These calculated values have been blurred a little, so none is exact

Task: estimate the approximate HSE06 hybrid DFT result for a F–C defect pair (F<sub>i</sub>–C<sub>Si</sub>) in zinc-blende Si<sub>0.5</sub>Ge<sub>0.5</sub> (atomically ordered alloy) (remark: C_Si–F_i(+1) can rearrange into a lower defect; C_Si(0) can rearrange into a lower defect; F_i(+1) can rearrange into a lower defect; F_i can rearrange into a lower defect).
Answer: binding energy (positive if they attract) (C_Si(0) + F_i(+1) → C_Si–F_i(+1)) 0.66 eV

Q: What does approximate HSE06 hybrid DFT give for a vacancy–Si defect pair (V<sub>N</sub>–Si<sub>Al</sub>) in wurtzite AlN [P6<sub>3</sub>mc]?
A: The binding energy (positive if they attract) (Si_Al(+1) + v_N(-2) → Si_Al–v_N(-1)) is 1.63 eV.

Q: What does approximate HSE06 hybrid DFT give for a vacancy–Ge defect pair (V<sub>O</sub>–Ge<sub>Al</sub>) in alpha-Al<sub>2</sub>O<sub>3</sub> (remark: Ge_Al–v_O can rearrange into a lower defect)?
A: The binding energy (positive if they attract) (Ge_Al(+1) + v_O(+2) → Ge_Al–v_O(+3)) is -0.9 eV.

Q: What does approximate HSE06 hybrid DFT give for Nb on Hf's site next to a vacancy of Hf in monoclinic HfO2 [P21/c] (remark: Nb_Hf–v_Hf(-4) may not be converged; Nb_Hf–v_Hf can rearrange into a lower defect; v_Hf(-4) may not be converged)?
A: The binding energy (positive if they attract) (Nb_Hf(0) + v_Hf(-4) → Nb_Hf–v_Hf(-4)) is 0.27 eV.

Q: What does approximate HSE06 hybrid DFT give for Be on Si's site next to interstitial H in 4H-SiC [P63mc]?
A: The binding energy (positive if they attract) (Be_Si(-2) + H_i(+1) → Be_Si–H_i(-1)) is 3.37 eV.

Q: What does approximate HSE06 hybrid DFT give for Cd on Ga's site next to O on P's site in zinc-blende GaP [F-43m]?
A: The binding energy (positive if they attract) (Cd_Ga(-1) + O_P(+1) → Cd_Ga–O_P(0)) is 0.94 eV.

Task: estimate the approximate HSE06 hybrid DFT result for a H–Al defect pair (H<sub>i</sub>–Al<sub>Ga</sub>) in wurtzite GaN [P6<sub>3</sub>mc].
Answer: binding energy (positive if they attract) (between neutral defects) 0.32 eV

Q: What does approximate HSE06 hybrid DFT give for a Sr–Ge defect pair (Sr<sub>Zr</sub>–Ge<sub>Zr</sub>) in monoclinic ZrO<sub>2</sub>?
A: The binding energy (positive if they attract) (Ge_Zr(0) + Sr_Zr(-2) → Ge_Zr–Sr_Zr(-2)) is 0.88 eV.

Q: What does approximate HSE06 hybrid DFT give for a Te–Ge defect pair (Te<sub>Si</sub>–Ge<sub>Si</sub>) in Si-I?
A: The binding energy (positive if they attract) (Fermi level at the conduction band's bottom) is 0.15 eV.

Q: What does approximate HSE06 hybrid DFT give for a Sr–La defect pair (Sr<sub>Hf</sub>–La<sub>Hf</sub>) in ordered Hf<sub>0.5</sub>Zr<sub>0.5</sub>O<sub>2</sub> [Pc] (atomically ordered alloy)?
A: The binding energy (positive if they attract) (La_Hf(0) + Sr_Hf(0) → La_Hf–Sr_Hf(0)) is 0.43 eV.

Q: What does approximate HSE06 hybrid DFT give for Na on Ca's site next to interstitial H in CaF2 [Fm-3m]?
A: The binding energy (positive if they attract) (between neutral defects) is 5.83 eV.

Task: estimate the approximate HSE06 hybrid DFT result for a P–P defect pair (P<sub>Se</sub>–P<sub>Se</sub>) in 2H-WSe<sub>2</sub> [P6<sub>3</sub>/mmc] (remark: P_Se–P_Se(0) has its parts in two layers).
Answer: binding energy (positive if they attract) (between neutral defects) 0.63 eV